Approximate values from a learned model

With an ML model of a dielectric-dependent hybrid + spin-orbit coupling, we obtain for Sr0.5Pb0.5Zr0.75Hf0.25O3/Na0.5Ag0.5TaO3 on YInO3(001) (remark: this method failed a lab check) a valence band discontinuity ΔEv (positive if higher in Sr0.5Pb0.5Zr0.75Hf0.25O3) of 0.44 eV.

Calculations on NbCuP2 (Pnma) with ML-r2SCAN+rVV10 yield a shear modulus μ of 89 GPa.

Calculations on the TiPbO4(010) surface (P2/c, No. 13) with ML-r²SCAN yield a surface energy of 0.94 J m⁻².

Calculations on the MgAl10Si5Ni2Sb2Te12(100) surface (P2_1, No. 4) (from the bulk band edges) with ML-HSE06 yield a valence band maximum below the vacuum level of 5.19 eV.

Calculations on SiO2 (111) (α-cristobalite type) with a Sr (111) overlayer with ML-r2SCAN+rVV10 (remark: this method failed a lab check) yield an ideal work of separation of 1.57 J m⁻².

With ML-HSE06 + spin-orbit coupling, we obtain for the junction between Ge0.5Si0.5 and GaSb0.5P0.5 on Si(001) (remark: this method failed a lab check) a valence band discontinuity ΔEv (positive if higher in Si0.5Ge0.5) of -0.35 eV.

With ML-r2SCAN+rVV10 with HSE06 band edges, we obtain for a selenium vacancy in K2GeSe3 (P-1, No. 2) (remark: further charges may be stable) a (+/0) charge transition level above the VBM of 0.65 eV.

With ML-r²SCAN, we obtain for RbCO2F (P2_1/m, No. 11) a high-frequency relative permittivity of 2.06.

With ML-r²SCAN, we obtain for the Al3YO6(10-11) surface (R3, No. 146) a surface energy of 1.51 J m⁻².

Calculations on Zn3Ni2Si (Fd-3m, No. 227) with ML-r²SCAN yield a shear modulus μ of 72 GPa.

Calculations on Cu2InGeO3N (Ama2) with ML-HSE06 yield an estimated bandgap energy of 1.54 eV.

With ML-r2SCAN+rVV10 with HSE06 band edges, we obtain for Fm-3m Na2O(111) on P-4m2 Ga2AsP(100) [zincblende (110)] a valence band discontinuity ΔEv (positive if higher in Na2O) of -0.12 eV.

Calculations on the GdLiTe2(0001) surface (R-3m, No. 166) (from the bulk band edges) with ML-HSE06 yield a valence band maximum below the vacuum level of 4.42 eV.

With ML-r²SCAN, we obtain for GaRaIO6 (Cc, No. 9) a CBM effective mass of 0.50 m0.

Calculations on Sn4Rh3InCa2 (P-4m2, No. 115) with ML-r²SCAN yield an estimated bandgap energy of 0.00 eV.

Calculations on Pt(001) on CoSi2(111) (fluorite structure) with ML-r2SCAN+rVV10 (remark: this method failed a lab check) yield an ideal work of separation of 4.64 J m⁻².

Calculations on Cl on O's site in Ho2O2Se (P-3m1) with ML-HSE06 (remark: further charges may be stable; 4f levels left out) yield a (+/0) charge transition level above the VBM of 2.98 eV.

Calculations on the interface between Rh2Sn and CdS (10-10) with ML-r²SCAN yield an interface energy per unit area of 0.83 J m⁻².

With ML-HSE06 + spin-orbit coupling, we obtain for Zn0.5625Cd0.4375Se/In0.5Ga0.5As0.5625P0.4375 on Al0.375Ga0.625As(001) (remark: this method failed a lab check) a conduction band discontinuity ΔEc (positive if higher in In0.5Ga0.5As0.5625P0.4375) of 0.12 eV.

With ML-r²SCAN, we obtain for Sr3Al7Ge2Mo4Ru3 (Pmm2) an estimated bandgap energy of 0.00 eV.

Calculations on the junction between SrSn0.25Zr0.75O3 and BaGe0.75Ti0.25O3 on PbSnO3(001) with an ML model of a dielectric-dependent hybrid + spin-orbit coupling (remark: this method failed a lab check) yield a valence band discontinuity ΔEv (positive if higher in SrZr0.75Sn0.25O3) of -0.79 eV.

With ML-HSE06 + spin-orbit coupling, we obtain for the junction between Ge0.53125Si0.46875 and Ge0.8125Si0.1875 on Si(001) (remark: this method failed a lab check) a valence band discontinuity ΔEv (positive if higher in Si0.46875Ge0.53125) of -0.30 eV.

With ML-r2SCAN with HSE06 band edges, we obtain for Sc vacancy in CaSc2S4 (Pnma) (in the growth that favours it most) (remark: further charges may be stable) a formation energy for EF in the middle of the band gap of 1.86 eV.

With ML-HSE06 + spin-orbit coupling, we obtain for the junction between In0.3125Ga0.6875As0.3125Sb0.6875 and In0.125Al0.1875Ga0.6875As0.5625Sb0.4375 on InP(001) (remark: this method failed a lab check) a valence band discontinuity ΔEv (positive if higher in In0.3125Ga0.6875As0.3125Sb0.6875) of 0.41 eV.